Estimated by a model fitted to DFT

h-BN (space group P63/mmc), Al replacing a B atom next to an O atom occupying a N site by ML-HSE06 (remark: shallow levels aren't counted) => ε(+1/0) above the valence band maximum 3.58 eV
m-ZrO2, As on O's site next to interstitial O by ML-predicted HSE06 (remark: shallow levels aren't counted) => thermodynamic +5/+3 level above the valence band 1.33 eV